BaSiO3 in Pm-3m, (210) surface plane by ML-r2SCAN -> E_surf 0.4 J m⁻²
GdFrSiSe4 in P21 by ML-HSE06 -> predicted band gap E_g 3.1 eV